Rough figures, taken from calculations and perturbed at random.

Question: For a vertical TeO₂/phosphorene heterostructure of monolayers (remark: this method failed a lab check: barrier for holes), what is the hole barrier from the lower sheet into the upper in approximate r2SCAN+rVV10 with HSE06 band edges? Answer: about 0.7 eV.
Here the hole barrier from the lower sheet into the upper for a vertical CF/BiTeBr heterostructure of monolayers (remark: this method failed a lab check: barrier for holes) is given by approximate r2SCAN+rVV10 with HSE06 band edges as about 2.39 eV.
Density functional theory with approximate r2SCAN+rVV10 with HSE06 band edges puts the hole barrier from the lower sheet into the upper for Mo0.5W0.5S2 on WTeS (remark: this method failed a lab check: barrier for holes) at 0.02 eV.
The short answer is that the approximate r2SCAN+rVV10 with HSE06 band edges hole barrier from the lower sheet into the upper for PdS2 on CdI2 (remark: this method failed a lab check: barrier for holes) is -0.48 eV.
The approximate r2SCAN+rVV10 with HSE06 band edges functional places the hole barrier from the lower sheet into the upper for InOCl on SnS2 (remark: this method failed a lab check: barrier for holes) at about 1.4 eV.
We report the approximate r2SCAN+rVV10 with HSE06 band edges hole barrier from the lower sheet into the upper for a vertical Bi₂Te₃/phosphorene heterostructure of monolayers (remark: this method failed a lab check: barrier for holes) as about 0.8 eV.
The approximate r2SCAN+rVV10 with HSE06 band edges value of the hole barrier from the lower sheet into the upper for a vertical MoSSe/W₀.₂₅Mo₀.₇₅Te₂ heterostructure of monolayers (remark: this method failed a lab check: barrier for holes) is 0.87 eV.
We consider a vertical ZrNI/In2Se3-oct heterostructure of monolayers (remark: unreliable, as it has next to no gap; this method failed a lab check: barrier for holes), for which the approximate r2SCAN+rVV10 with HSE06 band edges hole barrier from the lower sheet into the upper is about -0.9 eV.
Here the hole barrier from the lower sheet into the upper for GaS on InSe (remark: this method failed a lab check: barrier for holes) is given by approximate r2SCAN+rVV10 with HSE06 band edges as about 0.49 eV.
Applied to a vertical PbBi₂Te₄/HfS₂ heterostructure of monolayers (remark: this method failed a lab check: barrier for holes), approximate r2SCAN+rVV10 with HSE06 band edges gives the hole barrier from the lower sheet into the upper as about -1.70 eV.
Result for a vertical SbI₃/GeBi₂Te₄ heterostructure of monolayers (remark: this method failed a lab check: barrier for holes), approximate r2SCAN+rVV10 with HSE06 band edges level, hole barrier from the lower sheet into the upper: 1.44 eV.
The hole barrier from the lower sheet into the upper that approximate r2SCAN+rVV10 with HSE06 band edges assigns to a vertical YOI/WS₂ heterostructure of monolayers (remark: this method failed a lab check: barrier for holes) is about 1.07 eV.
We report the approximate r2SCAN+rVV10 with HSE06 band edges hole barrier from the lower sheet into the upper for a vertical BN/TeO₂ heterostructure of monolayers (remark: this method failed a lab check: barrier for holes) as 0.0 eV.
